{"compound": "C8H20Cl3NPd", "space_group": "C2/m", "method": "ML-r²SCAN+rVV10", "average electron effective mass [m_e]": 6}
{"compound": "ZnRuF₇", "space_group": "#74", "method": "ML-r²SCAN+rVV10", "average electron effective mass [m_e]": 15}